crystal	theory	remark	estimated electronic gap counting tail states [eV]
amorphous Y53Si18Al15Ta14 oxide	ML-r²SCAN	a learned potential made the glass	4.22